# Output of a DFT surrogate for materials that may not exist

amorphous Si64Ca21Ba15 oxynitride with 50% N by ML-r²SCAN+rVV10 (remark: a learned potential made the glass) => Young's modulus E 99 GPa
1L-SnSe/Au(111) interface by ML-r²SCAN+rVV10 => unrelaxed separation energy per unit area 0.89 J m⁻²
NiPd4O8 (space group R-3m, No. 166) by ML-r²SCAN => ħω_p 1.34 eV
TiO1.71N0.19/SiGe stack by ML-r²SCAN with hybrid band edges (remark: a learned potential made the glass; this method failed a lab check) => ΔE_c (barrier for electrons) 0.30 eV